Estimates for ideal, clean interfaces

1. Zn (0001) deposited on RuB₂ (110): estimated r2SCAN+rVV10 (remark: this method has passed no lab check, and failed one on pairs that react) interfacial cleavage energy 1.94 J/m^2
2. hexagonal Sr (101̄0) on orthorhombic Y₄C₅ (010): estimated r2SCAN+rVV10 work of separation (WoS) 1.76 J/m^2
3. cubic YPd₃ (100) on cubic LaZn (100): estimated r2SCAN+rVV10 work of separation (WoS) 3.53 J/m^2
4. Imm2 Cu2SnTe3(101) on I4/m Ti4O5(101): estimated r2SCAN+rVV10 work of separation (WoS) 2.14 J/m^2